However they are worded, all statements below give machine-learned estimates of the named method's results, not calculations or measurements. Some random noise has been added.

ML-estimated HSE06 hybrid DFT binding energy (positive if they attract) (between neutral defects) for Ga on Si's site next to interstitial Pd in zinc-blende SiGe (F-43m, an ordered alloy): 1.5 eV.
Method: ML-estimated r2SCAN meta-GGA; property: minimum segregation energy (interface minus semiconductor interior, at the most favourable site); structure: an interstitial Mn atom in the interfacial region of WB/Si (110) (remark: an idealized interface); value: -2.3 eV.
The entry for a N–Au defect pair (N_Te–Auᵢ) in zinc-blende CdTe records the ML-estimated HSE06 hybrid DFT Eb (neutral defects, > 0 is attractive) as 1.4 eV.
Here the interfacial dopant segregation energy for one Al atom in an interstitial position at the interface of Si (110) with an overlayer of Ru (remark: an idealized interface) is given by ML-estimated r2SCAN meta-GGA as -2.72 eV.
Within ML-estimated r2SCAN+rVV10, the interfacial work of separation for the La (001)-on-anti-CdI2-structured Nb2C (01-11) interface carrying N impurities at 3.8e14 cm⁻² (remark: this method has passed no lab check, and failed one on pairs that react) comes to 2.5 J/m².
ML-estimated HSE06 hybrid DFT predicts the Eb for neutral pair from neutral constituents (positive if bound) for the B_i-Ni_Ge associate in diamond-cubic germanium (Fd-3m) to be 2.8 eV.
With ML-estimated r2SCAN+rVV10, the relaxed adhesion energy (work per area to split the interface, minimized over which surface keeps the impurity) for an interface holding 12.6 atoms/nm² of O between CoAl (110) and Mo-terminated A15-structured Mo3Si (001) (remark: this method has passed no lab check, and failed one on pairs that react) is 1.9 J/m².
Based on ML-estimated r2SCAN meta-GGA, the interface segregation energy (referenced to the dopant inside the semiconductor, negative if the best interface site attracts it) for the Zr_i defect sitting between the VSi2 film and the SiGe (001) surface (remark: an idealized interface) is estimated at -3.30 eV.
If you need the segregation energy (minimum dopant energy over interface sites minus its energy within the semiconductor) for an interstitial Li atom at the junction of NbGe2 and Si (111) (remark: an idealized interface), ML-estimated r2SCAN meta-GGA gives -1.12 eV.
Note on a vacancy of Al next to Ca on Al's site in zinc-blende AlAs (F-43m): pairing energy (neutral pair from neutral constituents, energy released on pairing) with ML-estimated HSE06 hybrid DFT is 1.12 eV.
Next is a vacancy of Si next to interstitial Pd in diamond cubic Si (Fd-3m), where ML-estimated HSE06 hybrid DFT puts the pairing energy (neutral defects, energy released on pairing) at 4.2 eV.
For a system consisting of the Cd(Si)-Ptᵢ complex in Si, the ML-estimated HSE06 hybrid DFT binding energy for neutral pair from neutral constituents (energy released on pairing) is about 1.8 eV.
The value we adopt for the ML-estimated HSE06 hybrid DFT trap binding energy (last interstitial only, all species neutral, positive if trapped) of the defect in Si-I made by adding interstitial Ti to the B3V cluster is 3.62 eV.
In this work, the segregation energy (best interface site versus semiconductor bulk, negative values favour pile-up) for vanadium at an interstitial site located at the Si (001)/BaGe6 boundary (remark: an idealized interface) at the ML-estimated r2SCAN meta-GGA level is -1.6 eV.
